Surrogate-model predictions for known or invented materials:

(201)-oriented monoclinic BaCa2Ag3O3F3 surface (Cm, monoclinic), from the bulk band edges by ML-r²SCAN → VBM depth below vacuum 4.44 eV
rhombohedral Ba2NiIrO6 (R-3m, rhombohedral) by ML-r²SCAN → formation enthalpy -1.94 eV/atom
monoclinic Mn3Pd5CuPb (C2/m, monoclinic) by ML-r²SCAN → bulk modulus B 135 GPa
orthorhombic Ag3VO2Te2 (Cmc2_1, orthorhombic) by ML-r²SCAN and r²SCAN+rVV10 → high-frequency relative permittivity 9.4
WMo2NiC3 (Cmcm) by ML-LDA → predicted VBM–CBM gap 0.00 eV
YBi3S6 (P21/m), Bi and Y on each other's sites, charge: 0 by ML-r²SCAN+rVV10 → energy required to interchange two atoms on nearby lattice sites 0.19 eV
hexagonal Hf2RhBi2 (P6_3/mmc, hexagonal) by ML-r²SCAN → formation enthalpy -0.38 eV/atom
ML PbI2/TaN(100) interface by ML-r²SCAN+rVV10 → rigid work of separation 1.66 J/m²
(011)-oriented orthorhombic Mg14GaNiSb4 surface (Amm2, orthorhombic) by ML-r²SCAN → specific surface energy 0.62 J/m²
(10-2)-oriented monoclinic TmCdO4F surface (P2_1/c, monoclinic) by ML-r²SCAN+rVV10 (remark: 4f levels left out) → VBM depth below vacuum 5.64 eV
rhombohedral Hg3Ga2S6 (R3, rhombohedral) by ML-r²SCAN+rVV10, quasi-harmonic to first order → mean linear thermal expansion coefficient at 300 K from r2SCAN 7.5 ppm/°C
hexagonal EuSi2 (P6/mmm, hexagonal) by ML-r²SCAN → shear modulus G 39.7 GPa
tetragonal BaY2Sn2 (P4/mbm, tetragonal) by ML-r²SCAN → predicted VBM–CBM gap 0.00 eV
orthorhombic Bi2Mg10Te7 (Imm2, orthorhombic) by ML-r²SCAN+rVV10 → formation enthalpy -0.81 eV/atom
RaZn2As2 (Fddd), at 300 K by ML-r²SCAN+rVV10 → phonon thermal conductivity of the isotopically pure crystal 1.88 W m-1 K-1
(310)-oriented monoclinic CaMoSbO6 surface (C2/c, monoclinic) by ML-r²SCAN+U → specific surface energy 0.69 J/m²
amorphous silicon-arsenic-sulfur (6 at.% Si, 51 at.% As and 43 at.% S) by ML-r²SCAN+D3 (remark: a learned potential made the glass) → energy of formation -0.10 eV/atom
BaMg5O6 (C2/m), (001) surface, from the bulk band edges by ML-r²SCAN → VBM depth below vacuum 3.24 eV
ML PbI2/Sb(0001) interface by ML-r²SCAN+rVV10 → rigid work of separation 0.19 J/m²
Sr2Ni2Ge (R-3m), (01-12) surface by ML-r²SCAN → work function Φ 2.96 eV
tetragonal Na2CaGeO4 (I-42m, tetragonal), sodium vacancy (V_Na) by ML-HSE06 (remark: further charges may be stable) → (0/-) defect level above the top of the valence band 0.88 eV
BaCaGeS4 (P21/m) by ML-HSE06 → predicted VBM–CBM gap 3.35 eV
orthorhombic Sr2LuBiO6 (Amm2, orthorhombic) by ML-r²SCAN → εs 16.2
(001)-oriented triclinic Ni(AsF6)2 surface (P-1, triclinic), from the bulk band edges by ML-r²SCAN+U → VBM depth below vacuum 10.94 eV
(C6H4S4)(C6O2Br4) (P-1) by ML-r²SCAN+rVV10 → predicted VBM–CBM gap 1.99 eV
Na2CuAs (Cmcm), (001) surface by ML-r²SCAN+rVV10 → VBM depth below vacuum 3.26 eV
monoclinic C12H12CdN10O2 (P2_1/c, monoclinic) by ML-HSE06 → high-frequency relative permittivity 2.79
amorphous zinc-silver-tellurium-selenium (23 at.% Zn, 21 at.% Ag, 34 at.% Te and 22 at.% Se) by ML-r²SCAN+rVV10 (remark: a learned potential made the glass) → formation energy E_f -0.21 eV/atom
monoclinic NH4FeSb2O7 (P2_1/c, monoclinic) by ML-r²SCAN → hole mass 5.8 m_0
Ti8C5(01-12)/HfTe3(001) interface by ML-r²SCAN+rVV10 (remark: this method failed a lab check) → work of separation (WoS) 1.59 J/m²
orthorhombic Mg2Ge (Pnma, orthorhombic), Mg_i diffusion, path: the easiest by ML-r²SCAN on a learned potential's paths → Em 0.16 eV
Ba5Al5CrSb2 (C2) by ML-r²SCAN → shear modulus G 21.2 GPa